Estimates for ideal, clean interfaces

With estimated r2SCAN+rVV10, we obtain for P4/mbm Mo3B2(110) on Pm-3m NdHg(110) a W_sep of 3.19 J/m^2.
Calculations on a ZnAs2(010)/BP(110) junction with estimated r2SCAN+rVV10 yield a W_sep of 0.89 J/m^2.
With estimated r2SCAN+rVV10, we obtain for an Ag(001)/ReB2(10−10) (rhenium diboride type) stack (remark: this method has passed no lab check, and failed one on pairs that react) a W_sep of 2.98 J/m^2.
Calculations on a ThIr5(0001)/Ru(10-11) junction with estimated r2SCAN+rVV10 yield a W_sep of 5.77 J/m^2.
With estimated r2SCAN+rVV10, we obtain for a PrCd(110)/Ni3Sn4(100) junction a W_sep of 2.89 J/m^2.
With estimated r2SCAN+rVV10, we obtain for P4/mmm NbIr(100) on P6/mmm MgB2(10-11) a W_sep of 4.11 J/m^2.
With estimated r2SCAN+rVV10, we obtain for a Cu(100)/SrHfO3(001) junction (remark: this method failed a lab check: work of separation) a W_sep of 1.19 J/m^2.
With estimated r2SCAN+rVV10, we obtain for Im-3m Li(111) on P-6m2 MoP(10-11) a W_sep of 2.51 J/m^2.
With estimated r2SCAN+rVV10, we obtain for a HfSe3(001)/TlF(100) junction a W_sep of 0.28 J/m^2.
With estimated r2SCAN+rVV10, we obtain for R-3m PtCoO2(0001) on Cm ScAl3N4(010) [wurtzite (11-20)] (remark: this method failed a lab check: work of separation) a W_sep of 4 J/m^2.
Calculations on a Ta5Si3(211)/TbZn(110) junction with estimated r2SCAN+rVV10 yield a W_sep of 3.02 J/m^2.
With estimated r2SCAN+rVV10, we obtain for a RhTe(10-10)/Ta3Al2C(110) junction a W_sep of 2.79 J/m^2.
Calculations on a ThTe(110)/YMg(100) junction with estimated r2SCAN+rVV10 yield a W_sep of 1.81 J/m^2.
With estimated r2SCAN+rVV10, we obtain for a NaYS2(0001)/RbLuSe2(0001) junction a W_sep of 1.05 J/m^2.
With estimated r2SCAN+rVV10, we obtain for a Li(110)/Ta2Si(101) (CuAl2 type) stack (remark: this method has passed no lab check, and failed one on pairs that react) a W_sep of 2 J/m^2.
With estimated r2SCAN+rVV10, we obtain for a ZrGe(001)/TaN(10-10) [P-6m2] junction a W_sep of 1.74 J/m^2.